# Learned estimates of DFT results for known or invented materials (not simulated directly)

PtZn6Ga8 [R-3, no. 148] was studied in ML-DFT (r2SCAN), where its plasma frequency equals 5.6 eV. Within ML-r2SCAN+rVV10, amorphous Al0.12B0.81H0.07 (mass density 1.985 g cm⁻³) (remark: a learned potential made the glass) is found to have a formation energy of 0.2 eV/atom. Within ML-DFT (r2SCAN), BaPb2MgCd4O8 [Fmm2, no. 42] is found to have a shear modulus of 33 GPa. the Al0.1875Ga0.8125As0.8125P0.1875/ZnSe0.5Te0.5 heterojunction, pseudomorphic on In0.5Al0.5P(001) was studied in ML-HSE06 + spin-orbit coupling (remark: this method failed a lab check), where its hole barrier from the first layer into the second equals 0.1 eV. Lu5Te9S6 [Cmcm, no. 63] was studied in ML-r2SCAN+rVV10, where its shear modulus equals 27 GPa. Within ML-r2SCAN+U, HfTaCrO6 [P42nm] is found to have a predicted band gap of 2.9 eV. A (311) slab of Ti18V4Pb2O3 [Fm-3m, no. 225] was studied in ML-DFT (r2SCAN), where its surface energy equals 1.9 J/m². CdF2(111) (Fm-3m)/Bi12SiO20(110) (I23) was studied in ML-r2SCAN+rVV10 (remark: this method failed a lab check), where its work of separation equals 0.6 J/m².